Estimates from a network trained on simulations for known or invented materials (not first-principles results).

Formula & Space group & Method & Resistivity times mean free path [×10⁻¹⁶ Ω m²] \\
\hline
tetragonal Au$_{5}$MnBi & P4/mmm & ML-r2SCAN & 15 \\
Zn10Ag2Ir5Rh3 & P3 & ML-r2SCAN & 15 \\
trigonal Cu$_{2}$Rh & P-3m1 & ML-r2SCAN & 8 \\
tetragonal ThOs$_{2}$Sn$_{2}$ & I4/mmm & ML-r2SCAN & 17 \\
tetragonal NiPt$_{4}$Ag & P4/mmm & ML-r2SCAN & 8 \\
tetragonal CaAl$_{3}$Zn$_{5}$In$_{2}$Ir$_{8}$ & I-42m & ML-r2SCAN & 20 \\
orthorhombic Ta$_{7}$Nb$_{14}$Ru$_{2}$ & Cmcm & ML-r2SCAN & 8 \\
rhombohedral La$_{3}$Ga$_{3}$Fe$_{6}$PdPt$_{2}$ & R3 & ML-r2SCAN & 32 \\
Ca3SiGe2Ir8Rh4 & P6/mmm & ML-r2SCAN & 16 \\
orthorhombic CsAu$_{3}$Ga$_{2}$ & Pnma & ML-r2SCAN & 32 \\
Ca2BaZn16 & R3m & ML-r2SCAN & 18 \\
orthorhombic Ti$_{2}$Ga$_{2}$Fe$_{5}$Co$_{2}$ & Cmm2 & ML-r2SCAN & 20 \\
tetragonal BaCaLa$_{2}$Ir & P4/mmm & ML-r2SCAN & 30 \\
hexagonal Sr$_{3}$Hf$_{2}$In$_{2}$Fe$_{3}$Ge$_{5}$ & P6/mmm & ML-r2SCAN & 44 \\
AgMg₂N & Cmcm & ML-r2SCAN & 24 \\
hexagonal SrRuO$_{3}$ & P6$_{3}$/mmc & ML-r2SCAN & 40 \\
hexagonal ordered Al$_{0.75}$Ga$_{0.25}$ & P6$_{3}$/mmc & ML-r2SCAN & 6.4 \\
Y6AsN2S2 & C2/m & ML-r2SCAN & 27 \\
orthorhombic CaPt$_{2}$Ge & Pnma & ML-r2SCAN & 19 \\
cubic Ta$_{6}$CuNi & Pm-3 & ML-r2SCAN & 11 \\
orthorhombic MnIr$_{6}$Cu$_{5}$ & Cmmm & ML-r2SCAN & 11 \\
tetragonal HfNi$_{2}$Bi$_{2}$As$_{4}$ & P4/nmm & ML-r2SCAN & 17 \\
cubic Ca$_{5}$PtIn$_{6}$ & F-43m & ML-r2SCAN & 24 \\
Ce2AgTe4 & Fdd2 & ML-r2SCAN & 101 \\
Hf3Zr8AlCu6 & C2/m & ML-r2SCAN & 25 \\
Fe₄TbGe₂ & P4₂/mnm & ML-r2SCAN & 17 \\
Sr5Al2Sn5 & C2/m & ML-r2SCAN & 40 \\
hexagonal SiRhAl & P-62m & ML-r2SCAN & 17 \\
Lu2Co5Ru2Rh10 & Imm2 & ML-r2SCAN & 15 \\
tetragonal Ti$_{2}$InPdCu$_{2}$Al$_{2}$ & P-4m2 & ML-r2SCAN & 18 \\
hexagonal YAuIn & P-62m & ML-r2SCAN & 26 \\
tetragonal GaCo$_{2}$Pt & I-4m2 & ML-r2SCAN & 9 \\